Surrogate-model predictions

compound & method & remark & result \\
\hline
bcc Cr (111) grown on rhombohedral KHoS$_2$ (10-11) & estimated r²SCAN+rVV10 & this method failed a lab check: work of separation & work of interfacial separation 1.3 J/m^2 \\
AuCu3-type TmIn$_3$ (111) grown on tetragonal PdHg (110) & estimated r²SCAN+rVV10 & - & work of interfacial separation 2 J/m^2 \\
hexagonal Sc$_5$Si$_3$ (10-10) grown on cubic BaNbO$_3$ (110) & estimated r²SCAN+rVV10 & - & work of interfacial separation 2.3 J/m^2 \\
CaSnO$_3$ (001) (orthorhombic perovskite type) covered by Zn (0001) & estimated r²SCAN+rVV10 & this method failed a lab check: a work of adhesion's change between two substrates & work of separation (WoS) 1 J/m^2 \\
cubic TaC (100) grown on trigonal BaMg$_2$As$_2$ (0001) & estimated r²SCAN+rVV10 & this method failed a lab check: work of separation & work of interfacial separation 0.9 J/m^2 \\
cubic VN (100) grown on cubic CoSi$_2$ (111) & estimated r²SCAN+rVV10 & - & work of interfacial separation 1.5 J/m^2 \\
tetragonal MnIr (112) grown on cubic SrO (100) & estimated r²SCAN+rVV10 & this method failed a lab check: work of separation & work of interfacial separation 1.3 J/m^2 \\
B20 PdGa (110) grown on tetragonal TaTe$_4$ (100) & estimated r²SCAN+rVV10 & - & work of interfacial separation 1.1 J/m^2 \\